Estimates, from a fitted model

For each compound: ML-estimated shear modulus [GPa]; ML-estimated formation enthalpy [eV atom⁻¹]
AgH [Fm-3m] = 19.1 0.19
SmNb$_{2}$P$_{6}$ (samarium niobium phosphide) = 83 -0.89
TmSb$_{2}$ (thulium antimonide) = 31.9 -0.77
Hf$_{2}$O$_{10}$Si$_{3}$ = 90 -3.47
Ba$_{2}$Ir$_{3}$NbO$_{12}$Sr$_{2}$ = 48.1 -2.23
TaC$_{0.9306}$V$_{0.0094}$ = 220 -0.74
Pb2SiN4 = 32.8 0.04
Ca2.98Mg0.02Fe1.96Al0.04Si3O12 = 89 -2.99